A machine-learned model estimated all of the following values to approximate the stated functional; they are not calculations or measurements. Some random noise has been added.

For reference, the estimated r2SCAN segregation energy per dopant atom for gold at an interstitial site at the Si(100) face beneath a layer of SiO₂ (remark: an idealized interface; a learned potential made the glass) is -0.41 eV.
Method: estimated r2SCAN; property: best-site segregation energy (interface minus semiconductor interior); structure: the Sr₅Ge₃/Si(110) interface with one scandium atom in an interstitial position (remark: an idealized interface); value: about -1.8 eV.
With exchange and correlation described by estimated r2SCAN, the segregation energy (energy change on moving the dopant from inside the semiconductor to its most stable interface site) for the Ti/Si(100) heterointerface hosting aluminum at a site normally held by Si (remark: an idealized interface) is -1.73 eV.
When an extra sulfur atom between lattice sites at the interface of Ge(100) with an overlayer of Ga (remark: an idealized interface) is treated with estimated r2SCAN, the interface segregation energy is -3.2 eV.
Modelling one antimony atom in place of a host Si atom at the Si(111) face beneath a layer of Pd₂Ge (Fe2P type) (remark: an idealized interface) with estimated r2SCAN, one finds that the dopant segregation energy (best interface site relative to the semiconductor interior, negative if the interface is preferred) is -0.2 eV.
The interfacial segregation energy (energy at the preferred interface site, taking the semiconductor interior as zero) obtained with estimated r2SCAN for the carbon interstitial placed at the Sr-on-Ge(100) interface (remark: an idealized interface) is about -3.1 eV.
For the Ti₃Sb/Si(100) interface with an interstitial fluorine atom (remark: an idealized interface), we find the estimated r2SCAN energy of segregation (dopant at the optimal interface site minus dopant in the semiconductor) to be -1.9 eV.
The short answer is that the estimated r2SCAN energy of segregation (dopant at the optimal interface site minus dopant in the semiconductor) for substitutional nitrogen on the Si site at the junction of HfGe (FeB type) and SiGe(100) (remark: an idealized interface) is -3.4 eV.
The value we adopt for the estimated r2SCAN bulk-to-interface transfer energy (dopant energy at the best interface site minus that in the semiconductor) of a single carbon interstitial at the ReSi/SiGe(100) interface (remark: an idealized interface) is -2.0 eV.
As for sulfur substituting for Ge at an interface site in the ZrSi₂ (C49)/Ge(111) stack (remark: an idealized interface), the segregation energy (negative when the best interface site is more stable than a site inside the semiconductor) with estimated r2SCAN comes out at -3.9 eV.
[estimated r2SCAN] The energy of segregation (dopant at the optimal interface site minus dopant in the semiconductor) for a substitutional indium atom sitting between the Yb film and the Si(110) surface (remark: an idealized interface) is about -1.3 eV.
Checked the estimated r2SCAN segregation energy per dopant atom for nitrogen at an interstitial site placed at the Li-on-Si(100) interface (remark: an idealized interface) and got about -1.34 eV.
This section concerns an interstitial palladium atom at the plane of contact between Al₀.₆Ti₀.₄O₁.₇ and Si(100) (remark: an idealized interface; a learned potential made the glass), whose interfacial segregation energy (energy at the preferred interface site, taking the semiconductor interior as zero) in estimated r2SCAN is -0.1 eV.
For the magnesium-on-Si substitution at the boundary between Si(111) and a film of Yb₃Ge₅ (AlB2 type with ordered vacancies) (remark: an idealized interface), the estimated r2SCAN best-site segregation energy (interface minus semiconductor interior) is -1.67 eV.
For a system consisting of an interstitial molybdenum atom at the junction of Ti₃Rh₅ (relaxed from COD 1523696) and Si(110) (remark: an idealized interface), the estimated r2SCAN segregation energy (minimum dopant energy over interface sites minus its energy within the semiconductor) is about -2.05 eV.
